Rough figures, taken from calculations and perturbed at random

Task: estimate the approximate HSE06 result for Mg substituting for Ti in the first coordination shell of a vacancy left by a missing O atom in rutile TiO2 (remark: sensitive to the host's soft mode).
Answer: binding energy of the pair in charge state -1 0.35 eV

Q: What does approximate HSE06 give for the nearest-neighbour pair of Ta substituting for Zr and a vacant O site in monoclinic ZrO2?
A: The reaction energy gain for Ta_Zr(+1) + v_O(+2) → Ta_Zr–v_O(+3) is 0.12 eV.

Task: estimate the approximate HSE06 result for the W_In substitutional defect next to one N atom in place of a host O atom in cubic In2O3 (remark: the host may rearrange around N_O–W_In(+5); N_O–W_In(+5) may not be converged; N_O(+5) may not be converged).
Answer: binding energy at E_F = the host's own trapped hole's level -3.86 eV

Task: estimate the approximate HSE06 result for the N_O-Nb_Sn complex in rutile SnO2 (P42/mnm).
Answer: binding energy (positive if they attract) (between neutral defects) 1.17 eV

Q: What does approximate HSE06 give for a nearest-neighbor pair of substitutional lithium on the gallium sublattice and an aluminum atom occupying a gallium site in wurtzite GaN (P63mc)?
A: The binding energy for E_F pinned at mid-gap is -0.31 eV.

Q: What does approximate HSE06 give for a nearest-neighbor pair of a C vacancy and Al substituting for C in diamond (C)?
A: The pair binding energy at total charge -2 is 6.15 eV.

Q: What does approximate HSE06 give for a N_O substitution paired with Nb in place of one Hf atom in monoclinic HfO2 (P21/c) (remark: the host may rearrange around N_O–Nb_Hf(+4); the host may rearrange around N_O(+3))?
A: The complex binding energy, N_O(+3) + Nb_Hf(+1) → N_O–Nb_Hf(+4) is -0.69 eV.

Task: estimate the approximate HSE06 result for the 1NN complex of an empty O lattice site with the Si vacancy in α-quartz SiO2 (P3221) (remark: v_O–v_Si(-4) may not be converged; v_Si(-4) may not be converged).
Answer: binding energy (attraction positive) for v_O(0) + v_Si(-4) → v_O–v_Si(-4) 0.97 eV

Q: What does approximate HSE06 give for gallium replacing an aluminum atom next to a vacancy on the oxygen site in theta-Al2O3?
A: The fixed-charge binding energy for Ga_Al(0) + v_O(-1) → Ga_Al–v_O(-1) is 1.71 eV.

Q: What does approximate HSE06 give for Al on Zr's site next to N on O's site in HfZrO4 (Pc) (an ordered alloy) (remark: the host may rearrange around Al_Zr–N_O(+4); the host may rearrange around N_O(+5); N_O(+5) may not be converged)?
A: The binding energy (positive if they attract) (Al_Zr(-1) + N_O(+5) → Al_Zr–N_O(+4)) is 2.99 eV.

Task: estimate the approximate HSE06 result for the first-neighbour pair formed by a vacant Zn site and substitutional P on the Te site in ZnTe (F-43m) (remark: P_Te–v_Zn can rearrange into a lower defect).
Answer: pair binding energy (P_Te(-1) + v_Zn(-2) → P_Te–v_Zn(-3)) -1.43 eV

Q: What does approximate HSE06 give for a nearest-neighbor pair of a vacant phosphorus site and zinc replacing a gallium atom in zinc-blende GaP (remark: v_P can rearrange into a lower defect)?
A: The binding energy of the complex formed via Zn_Ga(-1) + v_P(-1) → Zn_Ga–v_P(-2) is -0.57 eV.

Q: What does approximate HSE06 give for H at an interstitial site paired with the As vacancy at nearest-neighbour distance in zinc-blende AlAs?
A: The binding energy (Fermi level at the valence band's top) is 1.3 eV.

Q: What does approximate HSE06 give for a complex of Au substituting for Si and Se at a Si site in Si-I?
A: The complex binding energy with E_F at the valence band's top is 0.78 eV.

Task: estimate the approximate HSE06 result for P on C's site next to a vacancy of C in 4H-SiC.
Answer: neutral complex dissociation energy 1.36 eV

Q: What does approximate HSE06 give for a S_As substitution beside substitutional C on the As sublattice in cubic GaAs?
A: The binding energy with pair and constituents neutral is 2.39 eV.

Q: What does approximate HSE06 give for substitutional F on the O site with H at an interstitial site as its nearest neighbour in Si2N2O (Cmc21)?
A: The pair binding energy for a Fermi level at the valence band's top is -0.91 eV.

Task: estimate the approximate HSE06 result for the nearest-neighbour pair of Si substituting for In and substitutional Mg on the In site in cubic InP (F-43m).
Answer: charge-neutral pair binding energy 1.19 eV

Task: estimate the approximate HSE06 result for Al substituting for Zn in the first coordination shell of Ag at a site normally held by Zn in wurtzite ZnO (P63mc).
Answer: neutral-state association energy 1.92 eV

Task: estimate the approximate HSE06 result for substitutional Si on the Sc site paired with Zr on the Sc sublattice at nearest-neighbour distance in bixbyite Sc2O3.
Answer: neutral-state association energy 0.97 eV

Task: estimate the approximate HSE06 result for Zn on Ga's site next to a vacancy of In in InGaZnO4 (P2/m) (an ordered alloy) (remark: Zn_Ga–v_In(0) can rearrange into a lower defect; the host may rearrange around Zn_Ga–v_In(0); Zn_Ga–v_In can rearrange into a lower defect; the host may rearrange around v_In(0)).
Answer: E_B (neutral) 1.28 eV

Task: estimate the approximate HSE06 result for the S-on-N substitution in the first coordination shell of substitutional Be on the Al site in wurtzite AlN.
Answer: pair binding energy for a Fermi level at the conduction band's bottom 1.19 eV

Task: estimate the approximate HSE06 result for a single O interstitial in the first coordination shell of one B atom in place of a host Si atom in β-Si3N4 (remark: B_Si–O_i(+1) can rearrange into a lower defect; B_Si–O_i can rearrange into a lower defect).
Answer: binding energy of the complex formed via B_Si(0) + O_i(+1) → B_Si–O_i(+1) 1.4 eV

Q: What does approximate HSE06 give for the F_i defect as a nearest neighbour of In substituting for Ge in germanium?
A: The fixed-charge binding energy (q = -2) is -0.75 eV.